Machine-learned estimates follow: all values approximate what the named method would give, and none is a calculation or measurement. Some random noise has been added.

Estimated total binding energy (neutral cluster relative to all its separate neutral parts, positive if bound) for a vacant site bordered by three S and one Ga in substitutional positions in Ge (ML-predicted HSE06): 7.0 eV.
With exchange and correlation described by ML-predicted HSE06, the pair binding energy (neutral pair from neutral constituents, positive = bound) for the chromium-selenium pair (CrIn–SeP) in zinc-blende InP is 0.3 eV.
The entry for the interface between Ir(111) and antifluorite-structured Na₂O(111) containing an amount of Ti equivalent to 0.11 ML (remark: this method failed a lab check: a work of adhesion's change between two substrates) records the ML-predicted r²SCAN+rVV10 separation energy per unit area (after relaxation, impurity kept on the side that minimizes the energy) as 1.5 J/m2.
As for a pair made of W-site Ta and Se-site Br in 2H-tungsten diselenide (#194), the binding energy (positive if they attract) (between neutral defects) with ML-predicted HSE06 comes out at 1.78 eV.
If ML-predicted r2SCAN is used for a single N atom replacing Si at the plane of contact between NiP₃ and Si(110) (remark: an idealized interface), the resulting segregation energy (energy change on moving the dopant from inside the semiconductor to its most stable interface site) is -1.8 eV.
In the ML-predicted r2SCAN description of RuAl(110) on rhombohedral perovskite-structured LaAlO₃(101̄4) with an amount of B equivalent to 2/3 ML trapped beneath the film (remark: not checked against measurements), the film-substrate work of separation (including relaxation, with the impurity remaining on the surface where it is more stable) is 1.8 J/m2.
Entry for the Nb(110)/ilmenite-structured MgTiO₃(101̄4) stack with 1.11 ML of Mn between the layers (remark: not checked against measurements): ML-predicted r2SCAN interfacial work of separation = about 1.8 J/m2.
